Machine-learning estimates, not calculations

| Crystal | System | Functional | Binding energy (positive if they attract) (Fermi level at the valence band's top) [eV] |
|---|---|---|---|
| c-Si | complex of N in place of one Si atom and a Si interstitial | ML-HSE06 | 2.43 |